Throughout this document, values are a machine-learned model's estimates of what the named functional would produce, not calculations or measurements. Some random noise has been added.

Here the segregation energy (energy change on moving the dopant from inside the semiconductor to its most stable interface site) for substitutional S on the Si site at the interface between Ta2B and Si(001) (remark: an idealized interface) is given by estimated r2SCAN as -2.01 eV.
The table lists the estimated r2SCAN energy of segregation (dopant at the optimal interface site minus dopant in the semiconductor) for an interstitial Co atom where ZrGe2 (C49) meets Si(001) (remark: an idealized interface) as about -2.3 eV.
Result for an interstitial F atom sitting between the NbB film and the Ge(111) surface (remark: an idealized interface), estimated r2SCAN level, segregation energy (minimum dopant energy over interface sites minus its energy within the semiconductor): -1.83 eV.
Note on an interface between Cu and Si(111) containing one H atom in an interstitial position (remark: an idealized interface): interfacial dopant segregation energy with estimated r2SCAN is about -0.6 eV.
In the case of the V3Si/Si(110) heterointerface hosting the N interstitial (remark: an idealized interface), the segregation energy (negative when the best interface site is more stable than a site inside the semiconductor) from estimated r2SCAN is -1.1 eV.
We report the estimated r2SCAN interfacial dopant segregation energy for one Cr atom in an interstitial position at the interface of Si(001) with an overlayer of AuCu3 (remark: an idealized interface) as about -1.2 eV.
The short answer is that the estimated r2SCAN segregation energy per atom (most stable interface position minus a position inside the semiconductor) for one B atom in place of a host Ge atom at the Gd3Si5 (AlB2 type with ordered vacancies)/Ge(111) interface (remark: an idealized interface) is -0.7 eV.
Evaluating the interfacial segregation energy for the Sc interstitial at the buried interface of TiPdGe-covered Si(001) (remark: an idealized interface) with estimated r2SCAN gives -2.2 eV.
We report the estimated r2SCAN bulk-to-interface segregation energy for an extra Co atom between lattice sites at the interface of RhSi on SiGe(001) (remark: an idealized interface) as -1.9 eV.
The estimated r2SCAN result for the best-site segregation energy of B occupying one Si site placed at the HfGe-on-Si(110) interface (remark: an idealized interface) is -1.32 eV.
We consider the HfRu/Si(001) heterointerface hosting an extra B atom between lattice sites (remark: an idealized interface), for which the estimated r2SCAN bulk-to-interface transfer energy (dopant energy at the best interface site minus that in the semiconductor) is -3.3 eV.
If estimated r2SCAN is used for Cr at an interstitial site at the interface that Si(001) forms with Ta2Si (CuAl2 type) (remark: an idealized interface), the resulting segregation energy per atom (most stable interface position minus a position inside the semiconductor) is about -2.3 eV.
With exchange and correlation described by estimated r2SCAN, the interfacial segregation energy (energy at the preferred interface site, taking the semiconductor interior as zero) for an interstitial Pd atom placed at the Sn-on-SiGe(110) interface (remark: an idealized interface) is -1.7 eV.
The value we adopt for the estimated r2SCAN segregation energy of Se on the Si sublattice at an interface site in the Pt (fcc)/Si(001) stack (remark: an idealized interface) is -1.92 eV.
With the estimated r2SCAN functional, the segregation energy (energy change on moving the dopant from inside the semiconductor to its most stable interface site) for a single Zn atom replacing Si at an interface site in the TaMoN (relaxed from COD 1525430)/SiGe(110) stack (remark: an idealized interface) works out to -0.4 eV.
Here the dopant segregation energy (positive if the dopant prefers the semiconductor interior to every interface site) for an interstitial F atom located at the Si(001)/alpha-FeSi2 (tetragonal) boundary (remark: an idealized interface) is given by estimated r2SCAN as about -2.9 eV.
Going by estimated r2SCAN, the segregation energy for Ti at an interstitial site at the interface of SiGe(001) with an overlayer of amorphous Al0.6Hf0.4O1.7 (remark: an idealized interface; a learned potential made the glass) should be -1.96 eV.
